- Ag(001)/Re-terminated rhenium diboride-type ReB2(0001) interface: ML-r2SCAN+rVV10 (remark: this method failed a lab check) separation work 2.84 J/m^2
- Ru(0001)/zabuyelite-type Li2CO3(001) interface: ML-r2SCAN+rVV10 (remark: this method failed a lab check) separation work 0.49 J/m^2
- CuAu(101) on LaOBr(001) (matlockite structure): ML-r2SCAN+rVV10 (remark: this method failed a lab check) separation work 0.38 J/m^2
- Cr(110)/Ti-terminated 312 MAX-type Ti3SiC2(0001) interface: ML-r2SCAN+rVV10 (remark: this method failed a lab check) separation work 4.45 J/m^2
- Al(111) on LaScO3(010) (orthorhombic perovskite structure): ML-r2SCAN+rVV10 (remark: this method failed a lab check) separation work 1.43 J/m^2
- CuPd(110) on Ti2N(101) (anti-rutile structure): ML-r2SCAN+rVV10 (remark: this method failed a lab check) separation work 3.43 J/m^2
- Bi(0001)/B-terminated aluminium diboride-type TiB2(0001) interface: ML-r2SCAN+rVV10 (remark: this method failed a lab check) separation work 1.45 J/m^2
- Ta(110)/CuAl2-type Ta2Si(101) interface: ML-r2SCAN+rVV10 (remark: this method failed a lab check) separation work 4.74 J/m^2
- Rh(001)/Al-terminated 211 MAX-type Nb2AlC(0001) interface: ML-r2SCAN+rVV10 (remark: this method failed a lab check) separation work 5.45 J/m^2
- Pt(001) on Li2CO3(001) (zabuyelite structure): ML-r2SCAN+rVV10 (remark: this method failed a lab check) separation work 0.51 J/m^2
- Ca(001)/C-terminated tungsten carbide-type WC(0001) interface: ML-r2SCAN+rVV10 (remark: this method failed a lab check) separation work 3.63 J/m^2
- Cu(001)/antifluorite-type Li2O(110) interface: ML-r2SCAN+rVV10 (remark: this method failed a lab check) separation work 1.11 J/m^2